amorphous Si69B16Zr15 oxynitride with 13% N
functional: ML-r²SCAN+rVV10
remark: a learned potential made the glass
Young's modulus of elasticity: 75 GPa

a-Ga–Ge–Te–Se (11 at.% Ga, 26 at.% Ge, 57 at.% Te and 6 at.% Se)
functional: ML-r²SCAN+rVV10
remark: a learned potential made the glass
Young's modulus of elasticity: 24.2 GPa

amorphous In58Si26Ge16 oxide
functional: ML-r²SCAN+rVV10
remark: a learned potential made the glass
Young's modulus of elasticity: 89 GPa

a-Ge–P–Se (44 at.% Ge, 4 at.% P and 52 at.% Se)
functional: ML-r²SCAN+rVV10
remark: a learned potential made the glass
Young's modulus of elasticity: 27.5 GPa

amorphous indium zinc tellurium oxide (Zn/(In+Zn+Te) = 0.09, Te/(In+Zn+Te) = 0.08)
functional: ML-r²SCAN+rVV10
remark: a learned potential made the glass
Young's modulus of elasticity: 102 GPa

a-Si-Ca-O-N (cation ratio Si:Ca = 78:22, N/(N+O) = 0.18)
functional: ML-r²SCAN+rVV10
remark: a learned potential made the glass
Young's modulus of elasticity: 87 GPa

amorphous Ga54Al30Ba16 oxynitride with 24% N
functional: ML-r²SCAN+rVV10
remark: a learned potential made the glass
Young's modulus of elasticity: 100 GPa

a-SiTaLaO<sub>x</sub> (Si:Ta:La = 40:39:21)
functional: ML-r²SCAN+rVV10
remark: a learned potential made the glass
Young's modulus of elasticity: 73 GPa